Estimated by a model fitted to DFT

ML-estimated r2SCAN+rVV10 predicts that Fm-3m Ir2P(111) on top of Pm-3m YB6(111) has a work of separation of 2.76 J m-2.

ML-estimated r2SCAN+rVV10 predicts that Pnma Cr3C(010) on top of Cmce Ga(100) has a work of separation of 3.95 J m-2.

ML-estimated r2SCAN+rVV10 gives I4_1/amd MoB(001) on top of I-4 ZnIn2Te4(100) (remark: this method failed a lab check: work of separation) a work of separation of 1.21 J m-2.

ML-estimated r2SCAN+rVV10 predicts that a Pt(111)/C-terminated W2C(110) stack (remark: this method has passed no lab check, and failed one on pairs that react) has a work of separation of 3.83 J m-2.